Neural-network predictions for known or invented materials:

We ran ML-DFT-r2SCAN on InGaAs2(001) contacted by NbO and found that its areal energy density of the interface is -0.3 J/m2.